Properties predicted by machine learning for known or invented materials (not first-principles results).

ML-r2SCAN+rVV10 run on amorphous Li82Hf11B7 oxide (remark: a learned potential made the glass) finished: formation energy = -2.55 eV/atom